Cu(111)/VSi2(0001) interface; ML-r²SCAN+rVV10 (remark: this method failed a lab check); work of adhesion (limited to the metal's work of cohesion): 3.27 J/m²